crystal; space group; method; remark; highest phonon wavenumber at q = 0 (without LO–TO splitting) [1/cm]
FrI2Br; Pnma; ML-r2SCAN+rVV10; without LO-TO splitting; 172
PaTcSn; P-62m; ML-r2SCAN; without LO-TO splitting; 212
Zn4Mg4Y6S17; P21; ML-r2SCAN; without LO-TO splitting; 388
MgRb2SiTe2Se2; Fmm2; ML-r2SCANh; without LO-TO splitting; 411